Estimates for ideal, clean interfaces

Q: What does ML-predicted r2SCAN+rVV10 give for Cmc21 MoP2(010) on I4/mmm NbPd3(101)?
A: The work of separation W_sep is 3.8 J/m2.

Task: estimate the ML-predicted r2SCAN+rVV10 result for a film of tetragonal molybdenum dioxide (001) on thulium oxyiodide (001) (remark: this method failed a lab check: work of separation).
Answer: work of separation W_sep 0.63 J/m2

Task: estimate the ML-predicted r2SCAN+rVV10 result for a film of CaTi2O4(001) on gallium borate (10-11) (remark: this method failed a lab check: work of separation).
Answer: work of separation W_sep 2.09 J/m2

Task: estimate the ML-predicted r2SCAN+rVV10 result for a film of tantalum hemicarbide (10-10) on Ba3In2O6(001) (remark: this method failed a lab check: work of separation).
Answer: work of separation W_sep 2.16 J/m2

Task: estimate the ML-predicted r2SCAN+rVV10 result for a film of Zr2Ni(211) on hafnium nitride (100).
Answer: work of separation W_sep 2.8 J/m2

Task: estimate the ML-predicted r2SCAN+rVV10 result for Fm-3m Co2FeAl(111) on I41md NbAs(001).
Answer: work of separation W_sep 4.99 J/m2

Task: estimate the ML-predicted r2SCAN+rVV10 result for a film of lutetium monosulfide (100) on yttrium antimonide (100).
Answer: work of separation W_sep 0.88 J/m2

Q: What does ML-predicted r2SCAN+rVV10 give for a film of mercury polonide (100) on strontium fluoride (110) (remark: this method failed a lab check: work of separation)?
A: The work of separation W_sep is 0.29 J/m2.

Q: What does ML-predicted r2SCAN+rVV10 give for a film of Pt2Si3(0001) on titanium aluminum carbide 312 (0001)?
A: The work of separation W_sep is 4.2 J/m2.

Task: estimate the ML-predicted r2SCAN+rVV10 result for a film of cubic tantalum nitride (100) on TiPtSn(100) (remark: this method failed a lab check: work of separation).
Answer: work of separation W_sep 1.99 J/m2

Task: estimate the ML-predicted r2SCAN+rVV10 result for a film of PdGa(110) on YbPd(110).
Answer: work of separation W_sep 2.89 J/m2

Task: estimate the ML-predicted r2SCAN+rVV10 result for I-42m Cu2ZnGeS4(110) on P-3m1 BaMg2As2(0001).
Answer: work of separation W_sep 0.79 J/m2

Task: estimate the ML-predicted r2SCAN+rVV10 result for Fm-3m Rh(100) on I4/mmm TiAl3(001).
Answer: work of separation W_sep 6.43 J/m2

Task: estimate the ML-predicted r2SCAN+rVV10 result for a film of ditantalum nitride (10-10) on ZnPdF6(01-12) (remark: this method failed a lab check: work of separation).
Answer: work of separation W_sep 5.72 J/m2

Task: estimate the ML-predicted r2SCAN+rVV10 result for a film of platinum diphosphide (100) on chromium nitride (100).
Answer: work of separation W_sep 1.43 J/m2

Task: estimate the ML-predicted r2SCAN+rVV10 result for a film of nickel diantimonide (010) on MnIr(110).
Answer: work of separation W_sep 2.63 J/m2

Q: What does ML-predicted r2SCAN+rVV10 give for a film of iridium oxide (100) on bismuth ferrite (11-20) (remark: this method failed a lab check: work of separation)?
A: The work of separation W_sep is 3.11 J/m2.

Q: What does ML-predicted r2SCAN+rVV10 give for Al(111) on YTaO4(010) (M′-fergusonite structure) (remark: this method failed a lab check: a work of adhesion's change between two substrates)?
A: The work of separation W_sep is 0.83 J/m2.

Task: estimate the ML-predicted r2SCAN+rVV10 result for a film of lithium niobite (0001) on calcium telluride (100).
Answer: work of separation W_sep 0.49 J/m2

Task: estimate the ML-predicted r2SCAN+rVV10 result for a film of potassium niobate (100) on Sr3P4(100).
Answer: work of separation W_sep 0.46 J/m2

Task: estimate the ML-predicted r2SCAN+rVV10 result for Fm-3m LuS(100) on Fm-3m Co(100).
Answer: work of separation W_sep 2.19 J/m2

Q: What does ML-predicted r2SCAN+rVV10 give for P21/m TaSe3(001) on Pa-3 PtAs2(110) (remark: this method failed a lab check: work of separation)?
A: The work of separation W_sep is 0.75 J/m2.

Task: estimate the ML-predicted r2SCAN+rVV10 result for Pm-3m SrMg(111) on Fm-3m Al(100).
Answer: work of separation W_sep 1.67 J/m2

Task: estimate the ML-predicted r2SCAN+rVV10 result for a film of iron platinum (100) on niobium pentoxide (100) (remark: this method failed a lab check: work of separation).
Answer: work of separation W_sep 1.74 J/m2

Task: estimate the ML-predicted r2SCAN+rVV10 result for a film of PdCu3(111) on CaAg(010).
Answer: work of separation W_sep 2.27 J/m2

Q: What does ML-predicted r2SCAN+rVV10 give for a film of platinum digermanide (010) on LaPd3(100)?
A: The work of separation W_sep is 3.04 J/m2.

Q: What does ML-predicted r2SCAN+rVV10 give for P4/nmm SnO(001) on P4/mmm TlAlF4(001)?
A: The work of separation W_sep is 0.28 J/m2.

Task: estimate the ML-predicted r2SCAN+rVV10 result for a film of Sr3P2O8(01-12) on cubic carbon(100).
Answer: work of separation W_sep 0.91 J/m2

Q: What does ML-predicted r2SCAN+rVV10 give for a film of Ca4Sb2O(001) on magnesium oxide (100)?
A: The work of separation W_sep is 0.48 J/m2.

Task: estimate the ML-predicted r2SCAN+rVV10 result for a film of titanium digermanide (111) on MgAl2C2(0001) (remark: this method failed a lab check: work of separation).
Answer: work of separation W_sep 1.15 J/m2

Task: estimate the ML-predicted r2SCAN+rVV10 result for a film of strontium disulfide (112) on rhombohedral molybdenum disulfide (0001).
Answer: work of separation W_sep 0.42 J/m2

Task: estimate the ML-predicted r2SCAN+rVV10 result for a film of titanium dioxide (100) (P42/mnm) on cesium auride (100).
Answer: work of separation W_sep 0.48 J/m2